Estimates from a network trained on simulations for real and hypothetical materials (not simulated directly)

Calculations on glassy TaSiLaON (17.2 at.% Ta, 11.5 at.% Si, 7.2 at.% La, 38.4 at.% O and 25.6 at.% N) with an ML model of a learned potential yield a density ρ of 6.09 g/cm³. Calculations on a Be3Cu gate on a-Al2O3 with ML-DFT (r2SCAN) (remark: a learned potential made the glass) yield a work of separation with slabs frozen at the interface geometry of 2.56 J m-2. With ML-r2SCAN, quasi-harmonic to first order, we obtain for CaRuF5 (C2/c) a r²SCAN orientation-averaged coefficient of linear thermal expansion at 300 K of 11.7 ×10⁻⁶ K⁻¹. With ML-DFT (r2SCAN), we obtain for the (101) face of SrCu2Si2 (I4/mmm) a workfunction of 2.27 eV.